# Surrogate-model predictions for materials that may not exist (not calculations)

| Formula | Theory | Remark | Result |
|---|---|---|---|
| amorphous Zr60Ga18Al18Hf4 oxide | ML-r2SCAN+rVV10 | a learned potential made the glass | dens. 5.30 g/cm³ |
| Pd(111)–1L phosphorene interface | ML-r2SCAN+rVV10 | - | unrelaxed work of adhesion 2.81 J/m^2 |